| crystal | symmetry | system | theory | remark | result |
|---|---|---|---|---|---|
| Ir₆Y₃La₈Ca₂ | P2₁/m, #11 | - | ML-r2SCAN, quasi-harmonic to first order | - | direction-averaged linear expansion coefficient α_L(300 K) computed with the r2SCAN functional 9.8 10⁻⁶/K |
| HfZrCo2P2 | R-3m | - | ML-r2SCAN | - | estimated E_g 0.00 eV |
| P6/mmm YSi₂(11-20) on a P6₃mc AlN(10-10) substrate | - | - | ML-r2SCAN+rVV10 with HSE06 band edges | this method failed a lab check | Schottky barrier Φ_n 2.44 eV |
| β-Al₁.₅Ga₀.₅O₃/β-Al₀.₇₅In₀.₂₅GaO₃ interface, strained to β-Al₀.₂₅Ga₁.₇₅O₃ (001) | - | - | an ML model of a dielectric-dependent hybrid with spin–orbit coupling | this method failed a lab check | band offset CBM(β-Al₀.₇₅In₀.₂₅GaO₃) − CBM(β-Al₁.₅Ga₀.₅O₃) -0.87 eV |
| GaCaAgSe₃(0 1 0) surface | Cm, #8 | - | ML-r2SCAN+rVV10 | - | surface energy 0.48 J m⁻² |
| Rh₃Sr₄O₁₀ | I4/mmm, #139 | - | ML-r2SCAN | - | estimated E_g 0.00 eV |
| Ru(0001)/1L MoS₂ | - | - | ML-r2SCAN+rVV10 | - | unrelaxed W_sep 1.71 J m⁻² |
| Fe2GaB2 | Cmmm | (101) surface | ML-r2SCAN | - | work function Φ 4.87 eV |
| ZrHfY₁₆P₆N₆(1 0 0) surface | Pm, #6 | - | ML-PBEsol | - | work function Φ 3.10 eV |
| Al₃AgAs₂S₂ | P-4m2, #115 | Agᵢ diffusion, ion charge: 1, path: the easiest | ML-r2SCAN+rVV10 on a learned potential's paths | - | activation energy for migration 0.12 eV |
| Ga₂Mg₃N₄ | C2/c, #15 | - | ML-r2SCAN | - | estimated E_g 2.20 eV |
| S₂AsAc₂(1 0 -1) surface | C2/m, #12 | from the bulk band edges | ML-HSE06 | - | VBM depth below vacuum 4.41 eV |